This document contains no calculations or measurements, only machine-learned estimates of what each named method would give. Some random noise has been added.

In this work, the pair binding energy (energy of the isolated neutral defects minus that of the neutral pair) for crystalline InGaZnO4, with Ga and Zn ordered in rows with a single In vacancy sitting right next to Mg on the Zn sublattice at the estimated HSE06 level is -0.1 eV.
Estimated HSE06 neutral-pair binding energy for La at a site normally held by In adjacent to an interstitial Ni atom in InGaAs2 (P-4m2): 0.5 eV.
For the binding energy of the 1NN complex of B occupying one Si site with Pd at a site normally held by Si in 3C-SiC (remark: all defects neutral), estimated HSE06 yields 0.7 eV.
For reference, the estimated r2SCAN segregation energy (best interface site versus semiconductor bulk, negative values favour pile-up) for a single P atom replacing Ge at the interface that Ge(001) forms with Os (remark: an idealized interface) is about -1.51 eV.
[estimated HSE06] The pairwise binding energy for interstitial O next to Nb at an interstitial site in rutile SnO2 (remark: all defects neutral) is 3.9 eV.
In estimated r2SCAN, the segregation energy (dopant energy at the best interface site minus that inside the semiconductor) associated with substitutional As at the interface that Si(001) forms with TiSe (remark: an idealized interface) is -1.0 eV.
Note on the Pt_i defect next to a single Be atom replacing Si in silicon: binding energy (separated minus paired, all defects neutral) with estimated HSE06 is 2.0 eV.
For Rh(111) deposited over B at a dose of 8.1e14 cm^-2 on Si-ended X1 oxyorthosilicate-type La2SiO5(010) (remark: not checked against measurements), the estimated r2SCAN work of separation (relaxed, with the impurity staying on whichever surface gives the lower energy) is about 1.5 J/m2.
The estimated HSE06 value of the neutral complex binding energy for O substituting for As immediately neighbouring Na substituting for Al in AlAs (F-43m) is 3.29 eV.
Using estimated r2SCAN, we find that the relaxed work of adhesion for Al(001) bonded to ζ-Fe2N-type Mo2C(110) with S at 4.2 atoms per nm² in between (remark: not checked against measurements) is 1.33 J/m2.
If estimated r2SCAN+rVV10 is used for the Rh(001)/bixbyite-type Sc2O3(110) junction incorporating H at 1 monolayer coverage (remark: this method failed a lab check: a work of adhesion's change between two substrates), the resulting separation energy per unit area (after relaxation, impurity kept on the side that minimizes the energy) is 1.03 J/m².
Using estimated r2SCAN, we find that the segregation energy for Be on a host lattice site at the boundary between Si(110) and a film of V3Si (remark: an idealized interface) is about -1.96 eV.
Evaluating the work of adhesion (energy per area to part the interface into relaxed surfaces, leaving the impurity where the energy is lower) for an interface holding O at a coverage of 1/3 ML between Cu(111) and In2O3(01-12) (corundum structure) (remark: not checked against measurements) with estimated r2SCAN gives 1.17 J/m².
Estimated pair binding energy (neutral charge states, negative if unbound) for the nearest-neighbour configuration of a single Be atom replacing Si and substitutional Cd on the Si site in SiGe (F-43m) (estimated HSE06): about 1.04 eV.
Entry for a complex of an extra Zr atom between lattice sites and the Fe-on-Al substitution at nearest-neighbour separation in α-Al2O3: estimated HSE06 binding energy (energy released when two neutral defects form a neutral pair) = 4.4 eV.
The estimated HSE06 result for the pair binding energy (energy of the isolated neutral defects minus that of the neutral pair) of an extra W atom between lattice sites and a vacancy on the As sublattice side by side in zinc-blende GaAs is 2.1 eV.
